# A fitted model's guesses (not first-principles results)

ML-r²SCAN with HSE06 band edges run on W–Ge(111) interface (remark: this method failed a lab check) finished: electron Schottky barrier = 0.61 eV